Machine-learning estimates, not calculations

According to ML-predicted r2SCAN, P migration by the interstitial mechanism in SiC in F-43m (3C, charge +1) has a rate-limiting migration barrier of 1.86 eV.
At the estimated r2SCAN level, the +1 state of As atom at an interstitial site in monoclinic HfO2 shows a migration barrier of 2.57 eV.